Ni4Ir3Pt (P4mm), (113) surface
functional: ML-r2SCAN
specific surface energy: 2.26 J m-2

NbO/InGaAs$_{2}$(001) contact
functional: ML-r2SCAN
interfacial energy: -0.28 J m-2

YRh/GaN(000$\bar{1}$) contact
functional: ML-r2SCAN
interfacial energy: 0.96 J m-2

amorphous silicon aluminum titanium oxynitride (Si$_{0.74}$Al$_{0.22}$Ti$_{0.04}$O$_{1.569}$N$_{0.214}$)
functional: an ML model of a learned potential
dens.: 2.43 g/cc

Cr(110)/BaO(110)
functional: ML-r2SCAN+rVV10 with HSE06 band edges
Schottky barrier to the conduction band: -0.07 eV

monolayer Sb2Te3 on Pb(100)
functional: ML-r2SCAN+rVV10 with HSE06 band edges
remark: this method failed a lab check
Schottky barrier to the conduction band: -0.22 eV

Pr$_{24}$Mg$_{7}$Nb (P4/mmm, tetragonal)
functional: ML-r2SCAN
shear modulus μ: 17.8 GPa

ML α-In$_{2}$Se$_{3}$ (tetrahedral In down) on a Ca$_{2}$N electrode
functional: ML-r2SCAN+rVV10 with HSE06 band edges
remark: this method failed a lab check
Schottky barrier to the conduction band: 0.28 eV

O (oxygen) (Im$\bar{3}$m, cubic)
functional: ML-r2SCAN
ΔE$_{f}$: -0.18 eV/atom

(101)-oriented Cs$_{2}$NbBr$_{4}$F$_{2}$ surface (I4/mmm, tetragonal)
functional: ML-r2SCAN+rVV10
specific surface energy: 0.15 J m-2

Y$_{4}$Al$_{5}$Si$_{2}$Sn$_{2}$W$_{8}$ (Pmc2$_{1}$, orthorhombic)
functional: ML-r2SCAN
shear modulus μ: 87 GPa

Hf$_{4}$CuZn$_{5}$ (Pnnm, orthorhombic)
functional: ML-r2SCAN
shear modulus μ: 59 GPa

La$_{6}$Y$_{12}$Zn$_{4}$Ge$_{9}$O$_{8}$ (I4/mmm, tetragonal), neutral missing La atom, La-rich
functional: ML-r2SCAN
formation energy: 2.53 eV

Ca$_{6}$In$_{2}$N (Fm$\bar{3}$m, cubic)
functional: ML-r2SCAN
shear modulus μ: 20.6 GPa

amorphous Al51Ba35Lu10Pb4 oxynitride with 29% N
functional: ML-r2SCAN
remark: a learned potential made the glass
DC dielectric constant: 13.3

NbN(100) (Fm$\bar{3}$m)/Sr$_{2}$In$_{2}$O$_{5}$(100) (Ima2) interface
functional: ML-r2SCAN+rVV10
remark: this method failed a lab check
work of interfacial separation: 2.30 J m-2